Nd2SeS2 [P-3m1] by ML-r2SCAN and r2SCAN+rVV10 -> high-frequency dielectric constant ε<sub>∞</sub> 6.61
SrAgP<sub>3</sub>O<sub>9</sub> [P2<sub>1</sub>2<sub>1</sub>2<sub>1</sub>], substitutional fluorine impurity at the oxygen site by ML-r2SCAN with HSE06 band edges (remark: further charges may be stable) -> acceptor level (−1/0) above E<sub>v</sub> 2.97 eV
SrMg<sub>5</sub>Sb<sub>4</sub> [P-3m1] by ML-HSE -> predicted band gap 0.96 eV
W<sub>2</sub>AlGe<sub>3</sub> [P-4] by ML-GGA-PBEsol -> ρ(300 K) 61 micro-ohm cm